Estimates for ideal, clean interfaces

{"formula": "film of Fm3̄m Ag (110) on Pnma HfSi (001)", "xc": "ML-predicted r²SCAN+rVV10", "work of separation W_sep [J m-2]": 2.29}
{"formula": "Pm-3m TmAu(111) on Pbcn FeAl3Si2(001)", "xc": "ML-predicted r²SCAN+rVV10", "work of separation W_sep [J m-2]": 2.96}
{"formula": "I4/mmm TaNi2(001) on P4/mmm MnPt(101)", "xc": "ML-predicted r²SCAN+rVV10", "work of separation W_sep [J m-2]": 3.95}
{"formula": "Ni (001) on NiSi (111) (MnP structure)", "xc": "ML-predicted r²SCAN+rVV10", "remark": "this method has passed no lab check, and failed one on pairs that react", "work of separation W_sep [J m-2]": 4.38}
{"formula": "film of P3̄1c Ti₃O (101̄0) on Fm3̄m GdSb (100)", "xc": "ML-predicted r²SCAN+rVV10", "work of separation W_sep [J m-2]": 2.63}
{"formula": "W (110) on Ta-terminated TaN (0001) (ε-TaN structure)", "xc": "ML-predicted r²SCAN+rVV10", "remark": "this method has passed no lab check, and failed one on pairs that react", "work of separation W_sep [J m-2]": 6.33}
{"formula": "film of Pm3̄m TiIr₃ (100) on Pm3̄n Nb₃Au (100)", "xc": "ML-predicted r²SCAN+rVV10", "work of separation W_sep [J m-2]": 5.32}
{"formula": "film of Im3̄m W (111) on Pm3̄m TmTl (110)", "xc": "ML-predicted r²SCAN+rVV10", "work of separation W_sep [J m-2]": 3.17}
{"formula": "Ag (001) on N-terminated Ti₃AlN (001) (antiperovskite structure)", "xc": "ML-predicted r²SCAN+rVV10", "remark": "this method has passed no lab check, and failed one on pairs that react", "work of separation W_sep [J m-2]": 1.89}
{"formula": "film of Immm V₃B₄ (001) on P6₃mc GaN (101̄0)", "xc": "ML-predicted r²SCAN+rVV10", "remark": "this method failed a lab check: work of separation", "work of separation W_sep [J m-2]": 2.74}
{"formula": "film of P6₃/mmc Ti₃Al (101̄0) on Pm3̄m LiTl (110)", "xc": "ML-predicted r²SCAN+rVV10", "work of separation W_sep [J m-2]": 2.19}
{"formula": "film of I4/mmm Tb₂O₂Te (103) on R3̄m Bi₂Te₃ (0001)", "xc": "ML-predicted r²SCAN+rVV10", "work of separation W_sep [J m-2]": 0.38}